| crystal | symmetry | method | result |
|---|---|---|---|
| Pa2SrO6 | P-31m | ML-r²SCAN | ε∞ (r2SCAN) 3.88 |
| BaY2Sb3IrO13 | P1 | ML-r2SCANh | high-frequency dielectric constant 4.14 |
| ordered K0.5Na1.5Al2Se3 | C2/m | ML-r²SCAN | ε∞ (r2SCAN) 4.95 |
| YZnNpO6 | P-1 | ML-r2SCAN and HSE06 | high-frequency dielectric constant 4.42 |
| In6Si2GeO15 | C2/m | ML-r²SCAN | ε∞ (r2SCAN) 3.74 |
| YTlCl4 | C2/c | ML-r²SCAN | ε∞ (r2SCAN) 3.31 |
| BaTiN2 | P4/nmm | ML-HSE06 | high-frequency dielectric constant 6.80 |
| SrSc2F8 | C2/m | ML-HSE06 | high-frequency dielectric constant 2.51 |
| Be4Sr3Si4B4O21 | Pc | ML-r²SCAN | high-frequency dielectric constant 2.86 |
| B7AsP6 | R3m | ML-HSE06 | high-frequency dielectric constant 8.3 |
| LaVO3 | Pmn21 | ML-HSE06, on the structure from r2SCAN+U | high-frequency dielectric constant 5.20 |
| C34H28N4 | C2/m | ML-HSE06 | high-frequency dielectric constant 3.04 |
| CaGe2O5 | P-1 | ML-r²SCAN | ε∞ (r2SCAN) 3.58 |
| CaRb2P4O12 | I-4 | ML-HSE06 | high-frequency dielectric constant 2.30 |
| RbPdF5 | C2/c | ML-HSE06 | high-frequency dielectric constant 2.54 |
| Ga2NiSe2O2 | R-3c | ML-HSE06 | high-frequency dielectric constant 5.77 |
| WCaSr2O6 | Pmmn | ML-r2SCANh | high-frequency dielectric constant 3.81 |
| Zr2MgO5 | Fm-3m | ML-HSE06, on the structure from r2SCAN+U | high-frequency dielectric constant 3.64 |
| Al3RaGeN5 | C2221 | ML-r²SCAN | ε∞ (r2SCAN) 4.98 |
| H21C29S2N11 | Pc | ML-r²SCAN | high-frequency dielectric constant 3.11 |
| Ti4AgEuSr2O12 | I4/mmm | ML-HSE06 | high-frequency dielectric constant 5.34 |
| GaBO3 | R-3c | ML-r2SCAN0 | high-frequency dielectric constant 3.20 |
| Sr2TeSe | R3m | ML-r2SCAN and HSE06 | high-frequency dielectric constant 4.82 |
| U2Ac2O7 | Fd-3m | ML-r²SCAN | ε∞ (r2SCAN) 5.06 |
| BeZn3Rb8Ge4O16 | P1 | ML-r²SCAN | ε∞ (r2SCAN) 2.87 |
| ordered Cs0.5Na0.5Br | Pm-3m | ML-r2SCAN and r2SCAN+rVV10 | high-frequency dielectric constant 2.78 |
| AlF3 | I4132 | ML-r²SCAN | high-frequency dielectric constant 1.86 |
| Ag2In3Hf3LiSe12 | P21/c | ML-HSE06 | high-frequency dielectric constant 7.65 |
| bismuth iron garnet (Fe5Bi3O12) | - | ML-HSE06, on the structure from r2SCAN+U | high-frequency dielectric constant (HSE06) 5.95 |
| BeSr26B8N26 | P1 | ML-r²SCAN | ε∞ (r2SCAN) 4.56 |
| TiMg3O5 | P3221 | ML-r²SCAN | ε∞ (r2SCAN) 3.73 |
| Mg2NbVS6 | R3 | ML-r2SCAN+U and HSE06 | high-frequency dielectric constant 8.8 |